# Estimates from a network trained on simulations (not first-principles results)

ML-r2SCAN+rVV10 with HSE06 band edges run on Zr(0001) coating on LiAlO2(100) finished: electron barrier height = 1.70 eV
ML-r2SCAN+rVV10 with HSE06 band edges run on Ta(110) coating on ZnF2(110) finished: electron barrier height = 1.39 eV
ML-r2SCAN+rVV10 with HSE06 band edges run on RuAl(110) on Hf-ended SrHfO3(101) (orthorhombic perovskite structure) finished: electron barrier height = 2.67 eV
ML-r2SCAN+rVV10 with HSE06 band edges run on Ag(001) on Ga2O3(0001) (corundum structure) finished: electron barrier height = 1.72 eV